orthorhombic Ca₂Ge, at 300 kelvin by ML-DFT-r2SCAN → lattice thermal conductivity without isotope scattering 1.82 W m⁻¹ K⁻¹
MgSb in Pbca by ML-DFT-r2SCAN → isotope-pure κph at T = 300 K, averaged over directions (BTE, r2SCAN) 2.97 W m⁻¹ K⁻¹
Ca6ThSi4H2N12 in C2/c by ML-DFT-r2SCAN → isotope-pure κph at T = 300 K, averaged over directions (BTE, r2SCAN) 2.37 W m⁻¹ K⁻¹
Mg₃YN₃ in #123, at 300 kelvin by ML-DFT-r2SCAN → lattice thermal conductivity without isotope scattering 9.6 W m⁻¹ K⁻¹
FrPd2S3 in R-3m, at 300 K by ML-r²SCAN+rVV10 → lattice thermal conductivity without isotope scattering 2.77 W m⁻¹ K⁻¹
Li₂NpO₄ in #62, at 300 kelvin by ML-DFT-r2SCAN → lattice thermal conductivity without isotope scattering 3.8 W m⁻¹ K⁻¹
La₂BaGeO₆ in #14, temperature: 300 by ML-DFT-r2SCAN → isotope-pure κph at T = 300 K, averaged over directions (BTE, r2SCAN) 1.92 W m⁻¹ K⁻¹
C₁₃H₁₈N₄O₃ in #3 by ML-r²SCAN+rVV10 → isotope-pure κph at T = 300 K, averaged over directions (BTE, r2SCAN) 1.55 W m⁻¹ K⁻¹